Surrogate-model predictions

{"compound": "Cd(10-11) on MgGeN2(010)", "method": "estimated r2SCAN+rVV10", "remark": "this method failed a lab check: work of separation", "work of separation [J m⁻²]": 1.09}